ML-r²SCAN+rVV10 predicts that a film of orthorhombic Zr3AlN(001) on t-ZrO2(101) (remark: this method failed a lab check) has a W_sep of 2.03 J/m2.
ML-DFT (r2SCAN) gives Nb in Mo at 550 K a Gibbs energy of GB segregation of -0.14 eV.
ML-r²SCAN+rVV10 predicts that monoclinic Y4AsP2Se (space group P2/m, #10) has a ΔH_f of -1.99 eV/atom.
ML-RPBE gives the (210) surface of BeTe (space group F-43m) a S adsorption energy (RPBE) of 0.17 eV.
ML-r²SCAN+rVV10 with HSE06 band edges predicts that monolayer GaS on Ta2Se (remark: this method failed a lab check) has a barrier height Φ_Bn of 0.37 eV.
ML-r²SCAN+rVV10 with HSE06 band edges gives the orthorhombic ZnAs(010)/tetragonal InGaP2(001) [zincblende (100)] heterointerface a VBO (ZnAs relative to InGaP2) of 0.39 eV.
ML-r²SCAN+rVV10 predicts that Li2Ca2LaHoTe6 (space group P4) (remark: without LO-TO splitting) has an ω_max(Γ) of 270 1/cm.
ML-r²SCAN+rVV10 gives the (310) surface plane of orthorhombic Ba2LaAlS5 (space group Cmc2_1, #36) an ionization energy of 4.89 eV.
ML-DFT (r2SCAN) gives AlGaCo2Tc2 (space group Pmn21) a plasma frequency of 2.59 eV.
ML-r²SCAN+rVV10 with HSE06 band edges predicts that the orthorhombic Ni3B(010)/tetragonal La2O2Te(101) interface (remark: this method failed a lab check) has a barrier height Φ_Bn of 1.38 eV.
ML-hybrid DFT (HSE06) predicts that Cd5Ru2O9Cl2 (space group P3) has an estimated electronic band gap of 2.31 eV.
ML-DFT (r2SCAN) gives largely disordered Pt3La/amorphous ZrO2 (remark: a learned potential made the glass) an unrelaxed work of separation of 3.05 J/m2.
ML-DFT (r2SCAN) predicts that a neutral N vacancy in tetragonal MgIn4N5 (space group I-4, #82) (under nitrogen-rich conditions) has a formation energy of -0.30 eV.
ML-DFT (r2SCAN) gives the VP4/diamond(111) interface an interfacial energy γ of 3.20 J/m2.
ML-HSE06 with spin–orbit coupling gives the In0.0625Al0.9375As0.8125P0.1875/InAs heterojunction, coherently strained to (001)-oriented InP (remark: this method failed a lab check) a VBO (In0.0625Al0.9375As0.8125P0.1875 relative to InAs) of -0.53 eV.
ML-hybrid DFT (HSE06) predicts that the (001) surface plane of orthorhombic ordered Mg0.4Zn0.6Se0.2S0.8 (space group Imm2, #44) (from the bulk band edges) has an ionization energy of 6.84 eV.
ML-r²SCAN+U gives rhombohedral CsNi2SbO6 (space group R3, #146) an effective mass of electrons of 5.9 m₀.
ML-r²SCAN+rVV10 gives a film of hexagonal LaCu2(0001) on tetragonal MoO2(101) (remark: this method failed a lab check) a W_sep of 2.65 J/m2.
ML-DFT (r2SCAN) predicts that orthorhombic CsPrF4 (space group Pnma, #62) has a static relative permittivity of 8.6.
ML-r²SCAN+rVV10 predicts that a-(SiO2)0.671(Al2O3)0.133(B2O3)0.133(ZrO2)0.063 (remark: a learned potential made the glass) has a tensile modulus of 62 GPa.
ML-DD-RSH-CAM predicts that substitutional F on the S site in hexagonal moly disulfide (space group P6_3/mmc, #194) (remark: further charges may be stable) has a donor level (0/+1) above E_v of 0.56 eV.
ML-r²SCAN+rVV10 predicts that rhombohedral ordered Cd0.8Zn0.2Se (space group R3m, #160) has an isotopically pure average lattice thermal conductivity at room temperature (r2SCAN, BTE) of 4.1 W m⁻¹ K⁻¹.
ML-DFT (r2SCAN) predicts that a-Ge13Te39S48 (at.%) (remark: a learned potential made the glass) has a static k value of 15.3.
ML-r²SCAN+rVV10 predicts that tetragonal Zn9Se8I2 (space group P4_2/nmc, #137) has an estimated electronic band gap of 1.81 eV.
an ML model of a learned potential predicts that amorphous Ga62Al38 oxynitride with 22% N has a mass density ρ_m of 3.87 g/cm³.
an ML model of the study of adsorption in HSE06 (starting from r²SCAN's structures) predicts that the (100) surface plane of monoclinic InV3O9 (space group C2/c, #15) has a HSE06 adsorption energy of OH of 1.82 eV.
ML-HSEsol predicts that monoclinic SrLuAgTe3 (space group P2_1/m, #11) has a ΔH_f of -1.37 eV/atom.
ML-DFT (r2SCAN) gives the (010) surface plane of monoclinic FeIr6Ga3 (space group P2_1/m, #11) a surface energy per unit area of 1.97 J/m2.
ML-DFT (r2SCAN) predicts that amorphous 64SiO2–36TiO2 (mol%) (remark: a learned potential made the glass) has an energy of formation of -2.94 eV/atom.
ML-r²SCAN+U, with HSE06's ε∞ predicts that monoclinic Ca2CrVO6 (space group P2_1/c, #14) has a static relative permittivity of 39.9.
ML-DFT (r2SCAN) predicts that orthorhombic Nb6Ti5Ge (space group Immm, #71) has a plasma frequency of 3.03 eV.
ML-r²SCAN+U predicts that tetragonal K2LaSb3O10 (space group P-4m2, #115) has an estimated electronic band gap of 1.70 eV.